1. triclinic C16H12N2O4ZrBr (space group P-1): ML-r²SCAN+rVV10 conduction-band effective mass 8.6 mₑ
2. monoclinic Al6In2P16Se13S39 (space group P21): ML-r²SCAN+rVV10 conduction-band effective mass 3.3 mₑ
3. trigonal KNaPdF6 (space group P312): ML-r²SCAN conduction-band effective mass 18.5 mₑ
4. orthorhombic Gd2ZrO5 (space group Cmcm): ML-r²SCAN+U conduction-band effective mass 0.63 mₑ
5. cubic Rb2PtCl6 (rubidium hexachloroplatinate) (space group Fm-3m): ML-r²SCAN+rVV10 conduction-band effective mass 0.70 mₑ
6. monoclinic InAg(CO3)2 (space group C2/c): ML-r²SCAN conduction-band effective mass 0.62 mₑ
7. trigonal TlInO3 (space group P-3): ML-r²SCAN conduction-band effective mass 0.140 mₑ
8. monoclinic BaCu7AgGe4Se3S10 (space group Pc): ML-r²SCAN+rVV10 conduction-band effective mass 0.207 mₑ
9. orthorhombic Ca2Al10Sn3S20 (space group Aea2): ML-r²SCAN conduction-band effective mass 2.01 mₑ
10. Sn4MnTeO8 (space group Cmmm): ML-r²SCAN+U conduction-band effective mass 0.29 mₑ
11. Ca3SiO5 (space group Cm): ML-r²SCAN conduction-band effective mass 0.53 mₑ
12. monoclinic Ba2La2MgGe3O12 (space group Cm): ML-r²SCAN conduction-band effective mass 0.47 mₑ
13. Er2Au5F21 (space group P-1): ML-r²SCAN conduction-band effective mass 6.5 mₑ
14. Li6BeCl8 (space group Fm-3m): ML-r²SCAN conduction-band effective mass 0.59 mₑ
15. Ti4SnPb4O18 (space group F-43m): ML-r²SCAN+rVV10 conduction-band effective mass 0.38 mₑ
16. monoclinic Ba2DyF7 (space group P21/c): ML-r²SCAN conduction-band effective mass 0.66 mₑ
17. hexagonal Ca2Sn3O8 (space group P63mc): ML-r²SCAN conduction-band effective mass 0.37 mₑ
18. monoclinic K6PtWO7 (space group Cm): ML-r²SCAN conduction-band effective mass 5.6 mₑ
19. triclinic Al11O15N (space group P1): ML-r²SCAN conduction-band effective mass 0.40 mₑ
20. triclinic AgGaI4 (space group P-1): ML-r²SCAN+rVV10 conduction-band effective mass 0.90 mₑ
21. monoclinic K4CuAgSb2 (space group C2/m): ML-r²SCAN+rVV10 conduction-band effective mass 0.43 mₑ
22. SrLaYO4 (space group Cmcm): ML-r²SCAN conduction-band effective mass 0.74 mₑ
23. monoclinic K4Hf3S14 (space group C2/c): ML-r²SCAN+rVV10 conduction-band effective mass 1.67 mₑ
24. monoclinic TbLu3Ta3TeBr13 (space group Cm): ML-r²SCAN+rVV10 conduction-band effective mass 2.8 mₑ
25. Sr6ZnHf2O12 (space group C2/m): ML-r²SCAN conduction-band effective mass 2.53 mₑ
26. monoclinic Cs2RbInAs2 (space group Cm): ML-r²SCAN+rVV10 conduction-band effective mass 0.195 mₑ
27. monoclinic Te7H8CdN4O5S (space group P21): ML-r²SCAN+rVV10 conduction-band effective mass 1.24 mₑ
28. KSnBS4 (space group I-4): ML-r²SCAN conduction-band effective mass 1.01 mₑ
29. monoclinic Mn9Si2TePb2O20 (space group P21): ML-r²SCAN+U conduction-band effective mass 3.6 mₑ
30. rhombohedral Zn2TiMoN4 (space group R3m): ML-r²SCAN conduction-band effective mass 1.12 mₑ
31. GeSi5C6 (space group P3m1): ML-r²SCAN+rVV10, without spin-orbit coupling, over all directions conduction-band effective mass 0.39 mₑ
32. tetragonal CaPb3Br4F4 (space group P4mm): ML-r²SCAN conduction-band effective mass 0.45 mₑ